Estimates, from a fitted model

compound | ML-estimated a lattice parameter [Å]
Ce<sub>3</sub>Tl<sub>4</sub>Ni<sub>3</sub> (I-43d): 9.7
Ge2MnYb2 (P4/mbm): 7.9
Ge<sub>2</sub>CrRh<sub>4</sub>Mn (P4/mmm): 5.11
Hf2.9Nb0.1N1.74 (R-3m): 3.71
W<sub>0.82</sub>Ta<sub>0.18</sub>Se<sub>2</sub> (P6<sub>3</sub>/mmc): 3.25
KH<sub>6</sub>C<sub>6</sub> (Pa-3): 10.2
Si<sub>2</sub>Pb (Pa-3): 5.71
silver sodium bismuth bromide (Ag2NaBiBr6) (Fm-3m): 10.3